Estimates, from a fitted model

Columns: ML-estimated band-gap energy [electron volts]; ML-estimated bulk modulus [GPa]; ML-estimated characteristic Debye temperature [K]
Sr2NiSO6 = 4.1 100 410
AgB0.68Sb0.32Te2 (Fm-3m) = 1.0 29 140
BaCr4Fe4Hg2O15 = 1.5 150 420
SrSi3Hg12B4S25 = 2.4 40 190
Ag6SnAsS5Br5 = 1.8 28 140
Ga1.33Al0.67Te3H6O12 = 4.4 42 340
Rb2Mn2S3 = 2.5 28 220
K0.8Tl1.2Cu2SnS4 = 1.6 35 220